Estimated by a model fitted to DFT

ML-predicted r²SCAN+rVV10 predicts that a film of hexagonal LaZn₅ (11-21) on rhombohedral Ga₂O₃ (10-11) (remark: this method failed a lab check: work of separation) has a work per unit area to separate the interface into two free surfaces of 2.18 J/m^2. ML-predicted r²SCAN+rVV10 gives a film of pyrite-type PdAs₂ (100) on tetragonal SrHBr (001) (remark: this method failed a lab check: work of separation) a work per unit area to separate the interface into two free surfaces of 0.47 J/m^2. ML-predicted r²SCAN+rVV10 gives a film of tetragonal Fe₂B (001) on hexagonal TiB₂ (0001) a work per unit area to separate the interface into two free surfaces of 5.74 J/m^2. ML-predicted r²SCAN+rVV10 predicts that a film of tetragonal CaMoO₄ (001) on Ruddlesden-Popper Ca₃Ti₂O₇ (100) has a work per unit area to separate the interface into two free surfaces of 1.25 J/m^2. ML-predicted r²SCAN+rVV10 gives a film of cubic Laves phase YNi₂ (100) on fcc Cu (111) a work per unit area to separate the interface into two free surfaces of 3.12 J/m^2. ML-predicted r²SCAN+rVV10 gives a film of cubic YSe (100) on hexagonal ZrB₂ (0001) a work per unit area to separate the interface into two free surfaces of 3.22 J/m^2. ML-predicted r²SCAN+rVV10 predicts that a film of cubic PtSn₂ (110) on perovskite YScO₃ (001) (remark: this method failed a lab check: work of separation) has a work per unit area to separate the interface into two free surfaces of 0.92 J/m^2. ML-predicted r²SCAN+rVV10 gives a film of cubic SrHg (110) on rhombohedral PtTe (0001) a work per unit area to separate the interface into two free surfaces of 1.25 J/m^2. ML-predicted r²SCAN+rVV10 predicts that a film of monoclinic TaSb₂ (20-1) on hcp Os (10-10) has a work per unit area to separate the interface into two free surfaces of 2.88 J/m^2. ML-predicted r²SCAN+rVV10 predicts that a film of bcc K (111) on hcp Er (0001) has a work per unit area to separate the interface into two free surfaces of 0.7 J/m^2. ML-predicted r²SCAN+rVV10 gives the TiSi (110) (FeB type)/Sr (111) interface (remark: this method has passed no lab check, and failed one on pairs that react) a reversible work per unit area to separate the interface into two free surfaces of 1.68 J/m^2. ML-predicted r²SCAN+rVV10 gives a film of orthorhombic ZrPtGe (001) on hexagonal Zn (10-10) a work per unit area to separate the interface into two free surfaces of 2.44 J/m^2.